Formula  Space group  Theory  Remark  Highest Γ-point phonon frequency [1/cm]
B15AsSe16  Cm  ML-r²SCAN  without LO-TO splitting  985
BaVOF5  Pbcm  ML-r²SCAN  without LO-TO splitting  1097
Sc6Ag7Ga16  Fm-3m  ML-r²SCAN  without LO-TO splitting  248
Cs8Mo3O12(AsO4)  P1  ML-r²SCAN+U  without LO-TO splitting  978
RbLi(NH2)2  P6222  ML-r²SCAN  without LO-TO splitting  3451
GaTa3Ge3  P6_3/m  ML-r²SCAN  without LO-TO splitting  267
MnSb2O6  P-31m  ML-r²SCAN+U  without LO-TO splitting  666
Os2Al2Si  I4mm  ML-r²SCAN  without LO-TO splitting  464
ZnNiCr4O8  F-43m  ML-r²SCAN+U  without LO-TO splitting  681
BaFeCoMo2F16  P-1  ML-r²SCAN+U  without LO-TO splitting  664
Li7Ca2TbCu2Te8  P-1  ML-r²SCAN+rVV10  without LO-TO splitting  363
Na3ZnMg3AlCl14  R-3m  ML-r²SCAN  without LO-TO splitting  393
Ba4BiAs2  I-42d  ML-r²SCAN+rVV10  without LO-TO splitting  150
Mg6OF11  C2  ML-r²SCAN+U  without LO-TO splitting  639
NaYMg2S4  P-3m1  ML-r²SCAN+U  without LO-TO splitting  373
TbYO3  Pnma  ML-r²SCAN  without LO-TO splitting  638